Machine-learning estimates, not calculations

Task: estimate the surrogate r2SCAN+rVV10 result for cubic Pd₃Sn(111) deposited on cubic TmTl(100).
Answer: ideal work of separation 3.22 J/m2

Task: estimate the surrogate r2SCAN+rVV10 result for orthorhombic YSi(001) deposited on cubic Ca₃SnO(110) (remark: this method failed a lab check: work of separation).
Answer: ideal work of separation 0.99 J/m2

Task: estimate the surrogate r2SCAN+rVV10 result for Pm-3m BaNbO3(110) on Fm-3m Li2Te(111) (remark: this method failed a lab check: work of separation).
Answer: ideal work of separation 0.67 J/m2

Q: What does surrogate r2SCAN+rVV10 give for Ir(001) on CoSi₂(110) (remark: this method has passed no lab check, and failed one on pairs that react)?
A: The ideal work of separation is 5.15 J/m2.

Task: estimate the surrogate r2SCAN+rVV10 result for Pm-3m LaPb3(100) on P63/mmc Ti(10-10).
Answer: ideal work of separation 2.53 J/m2

Task: estimate the surrogate r2SCAN+rVV10 result for orthorhombic Ru₅Si₃(010) deposited on trigonal Ge₂As₂Te₅(0001) (remark: this method failed a lab check: work of separation).
Answer: ideal work of separation 1.46 J/m2

Task: estimate the surrogate r2SCAN+rVV10 result for hexagonal WC(10-10) deposited on tetragonal MnIr(101).
Answer: ideal work of separation 4.42 J/m2

Task: estimate the surrogate r2SCAN+rVV10 result for tetragonal SrS₂(001) deposited on cubic LiF(100).
Answer: ideal work of separation 0.22 J/m2

Q: What does surrogate r2SCAN+rVV10 give for Y(0001) on W₂C(111) (remark: this method has passed no lab check, and failed one on pairs that react)?
A: The ideal work of separation is 3.42 J/m2.

Task: estimate the surrogate r2SCAN+rVV10 result for cubic ZrMo₂(110) deposited on cubic Nb(110).
Answer: ideal work of separation 4.38 J/m2

Q: What does surrogate r2SCAN+rVV10 give for Pbcn Mo2C(101) on P63mc BeO(10-10) (remark: this method failed a lab check: work of separation)?
A: The ideal work of separation is 1.12 J/m2.

Task: estimate the surrogate r2SCAN+rVV10 result for trigonal CaI₂(0001) deposited on tetragonal MgGeP₂(110).
Answer: ideal work of separation 0.18 J/m2

Q: What does surrogate r2SCAN+rVV10 give for hexagonal Ti₃SiC₂(0001) deposited on cubic Fe₃O₄(111)?
A: The ideal work of separation is 4.41 J/m2.

Q: What does surrogate r2SCAN+rVV10 give for hexagonal MoSe₂(0001) deposited on cubic Ar(111)?
A: The ideal work of separation is 0.14 J/m2.

Task: estimate the surrogate r2SCAN+rVV10 result for orthorhombic NiGe(001) deposited on tetragonal NbPd₃(001).
Answer: ideal work of separation 3.45 J/m2

Task: estimate the surrogate r2SCAN+rVV10 result for Fd-3m NdPt2(100) on I-42d MgSiAs2(101) (remark: this method failed a lab check: work of separation).
Answer: ideal work of separation 2.3 J/m2

Task: estimate the surrogate r2SCAN+rVV10 result for Re(0001) on Ta-terminated Ta₂AlC(0001) (remark: this method has passed no lab check, and failed one on pairs that react).
Answer: ideal work of separation 5.6 J/m2

Task: estimate the surrogate r2SCAN+rVV10 result for cubic ScPt(111) deposited on trigonal Ge₂As₂Te₅(0001) (remark: this method failed a lab check: work of separation).
Answer: ideal work of separation 1.89 J/m2

Q: What does surrogate r2SCAN+rVV10 give for cubic Ir(110) deposited on hexagonal Ti₅Si₃(10-11)?
A: The ideal work of separation is 6.01 J/m2.

Task: estimate the surrogate r2SCAN+rVV10 result for cubic Pd₃Sn(111) deposited on trigonal ZrSe₂(0001) (remark: this method failed a lab check: work of separation).
Answer: ideal work of separation 0.9 J/m2

Q: What does surrogate r2SCAN+rVV10 give for Pm-3m LaMg(110) on Fd-3m ZnGa2O4(110) (remark: this method failed a lab check: work of separation)?
A: The ideal work of separation is 3.44 J/m2.

Task: estimate the surrogate r2SCAN+rVV10 result for P-6m2 WC(10-10) on Fm-3m HgF2(111) (remark: this method failed a lab check: work of separation).
Answer: ideal work of separation 1.28 J/m2

Task: estimate the surrogate r2SCAN+rVV10 result for orthorhombic Zr₂Se(010) deposited on orthorhombic IrSi(010).
Answer: ideal work of separation 3.44 J/m2

Task: estimate the surrogate r2SCAN+rVV10 result for cubic ThTe(110) deposited on tetragonal TiAl₃(112).
Answer: ideal work of separation 1.98 J/m2